# Output of a DFT surrogate for real and hypothetical materials (not calculations)

ML-DFT (r2SCAN) run on Sr₃RuO₅ (space group P3) finished: energy of formation = -2.42 eV/atom
ML-r²SCAN+rVV10 run on melt-quenched amorphous SiO₂–P₂O₅–GeO₂–In₂O₃ (46 mol% SiO₂, 14.9 mol% P₂O₅, 29.8 mol% GeO₂, 9.3 mol% In₂O₃) (remark: a learned potential made the glass) finished: formation energy = -2.34 eV/atom
ML-r²SCAN+rVV10 run on RaLi4Pm3Po2Te6 (space group Pmmm), (111) surface finished: work function = 4.02 eV
ML-hybrid DFT (HSE06) run on V₂Fe₂Os₂AlSb (space group P4̄m2) finished: predicted band gap = 0.00 eV
ML-DFT (r2SCAN) run on Mg₂IrSn₂ (space group C2/m) finished: plasma frequency = 4.41 eV
ML-DFT (r2SCAN) run on Zr (space group P6₃/mmc), dilute Fe impurity finished: heat of solution from its element = 1.05 eV
ML-DFT (r2SCAN) run on SnH₂TeO₂F₄ (space group P2₁/c) (remark: without LO-TO splitting) finished: top optical phonon = 3712 cm-1
ML-DFT (r2SCAN) run on ScMoV2C4 (space group R-3m), (01-18) surface finished: work function = 3.88 eV
ML-r²SCAN+rVV10 run on Ba9Hf3MgTe8S9 (space group P1) finished: mean electron mass = 0.83 m_e
ML-r²SCAN+rVV10 run on Fm-3m NaF(100) on Pmc21 AlGaN2(110) [wurtzite (10-10)], fit 2 (remark: this method failed a lab check) finished: work of separation = 0.90 J/m²
ML-r²SCAN with HSE06 band edges run on Bi2Ge4Se7 (space group Cm), Se vacancy, in the growth that favours it most (remark: further charges may be stable) finished: formation energy with Fermi level in mid gap = 1.14 eV
ML-DFT (r2SCAN) run on MgRu₂Sn (space group Fm3̄m), (1 1 0) facet finished: work function = 4.36 eV
ML-DFT (r2SCAN) run on Al2LaTe2 (space group I4/mmm), (103) surface finished: adsorption energy of H by r2SCAN = -0.29 eV
ML-RPBE run on PtAu (space group P-3m1), (01-11) surface finished: adsorption energy of CH3 by RPBE = 0.89 eV
ML-r²SCAN+rVV10 run on KPt₂S₃ (space group R3̄m) finished: mean lattice thermal conductivity with one isotope of each element at 300 K by the Boltzmann equation in r2SCAN = 4.0 W/(m K)
ML-DFT (r2SCAN) run on melt-quenched amorphous Si₀.₄₆Al₀.₄₂Ti₀.₁₂O₁.₀₅N₀.₄₉ (remark: a learned potential made the glass) finished: predicted gap with tail states = 2.11 eV
ML-hybrid DFT (HSE06) run on Rb₃InP₂ (space group P1̄), (0 0 1) facet, from the bulk band edges finished: ionization energy = 2.24 eV
ML-r²SCAN with HSE06 band edges run on Rb2Be31Zn7S39 (space group P-42m), Be vacancy (remark: further charges may be stable) finished: transition level above valence band (0/-1) = 0.71 eV
ML-r²SCAN+rVV10 run on Ga (010)/arsenene monolayer finished: unrelaxed work of separation = 0.92 J/m²
ML-r²SCAN with HSE06 band edges run on MgGa₂ deposited on AlN (0001) (remark: this method failed a lab check) finished: electron barrier = 2.58 eV
ML-r²SCAN+rVV10 run on amorphous Mg54Sn25Si11Ga10 oxide (remark: a learned potential made the glass) finished: formation energy = -2.48 eV/atom
ML-DFT (r2SCAN) run on MoRuGe (space group Pnma), (0 1 3) facet finished: surface energy = 1.93 J/m2
ML-DFT (r2SCAN) run on CaYCu₄ (space group Immm) finished: plasma frequency = 5.06 eV
ML-r²SCAN with hybrid band edges run on amorphous Hf0.6Mg0.4O1.6 on GaSb (remark: a learned potential made the glass; this method failed a lab check) finished: electron barrier = 2.44 eV
ML-DFT (r2SCAN) run on Tb₁₀Te₄Br₃Cl₃O₂₀ (space group C2/m) (remark: without LO-TO splitting) finished: top optical phonon = 822 cm-1
ML-DFT (r2SCAN) run on NaVMoO6 (space group Cm), (001) surface finished: ionization energy = 7.21 eV
ML-DFT (r2SCAN) run on MgPd₁₁P₂ (space group P4/mmm), (1 1 2) facet finished: work function = 4.81 eV
an ML model of the study of adsorption in HSE06+D4 (starting from r²SCAN's structures) run on Ti₂Ta₃Ni₁₃Zn₂ (space group P4̄m2), (0 0 1) facet finished: adsorption energy of H by HSE06+D4 = -0.76 eV
ML-DFT (r2SCAN) run on Mg₂NiPt₄Si₃ (space group R3m) finished: plasma frequency = 4.64 eV
ML-DFT (r2SCAN) run on interface between Cd₃Ta and a-HfO₂, interfacial oxygen 7 nm⁻² (remark: a learned potential made the glass; this method failed a lab check) finished: effective work function = 4.55 eV
ML-r²SCAN+rVV10 run on PdCu₃ (110) on rhombohedral CuAlO₂ (011̄2) (remark: this method failed a lab check) finished: work of separation = 1.39 J/m²
ML-r²SCAN+D3 run on melt-quenched amorphous Ge₁₂Si₁₅Se₇₃ (at.%) (remark: a learned potential made the glass) finished: predicted gap without tail states = 1.91 eV